Approximate values from a learned model for materials that may not exist:

Ta5ZnRu4 (space group No. 123) by ML-r²SCAN => transverse sound speed 2.39 km/s
AgGa(SO4)2 (space group No. 12) by ML-r2SCAN shifted to the HSE06 gap => Abbe number 71